Values estimated by a neural network for known or invented materials (not simulated directly):

[ML-r2SCAN meta-GGA] Sc2P3N7 [P-42_1m]: energy of the next conduction band above the lowest one = 0.1 eV
[ML-r2SCAN shifted to the HSE06 gap] Ca2K3RuSe6 [C2/m]: real part of the complex refractive index at 589 nm = 2.6
[ML-r2SCAN+U shifted to the HSE06 gap] Li5Al5Si7O24 [P1]: Abbe number V_d = 78
[ML-r2SCAN meta-GGA] Ca3Ni4Sb4 [I-43m]: magnetic moment = 0.00 μB/atom
[ML-HSE06 hybrid DFT] InSrO3 [R-3]: crystal density = 5.6 g cm⁻³
[ML-r2SCAN meta-GGA] YScAl [I4/mmm]: ZPE = 31 meV per atom
[ML-r2SCAN meta-GGA] USr4P2 [P4_2/mnm]: largest sphere-integrated spin magnetic moment = 2.1 μ_B
[ML-r2SCAN meta-GGA] C14H10N2O4PtTe4 [P-1]: r2SCAN band gap before spin-orbit correction = 0.8 eV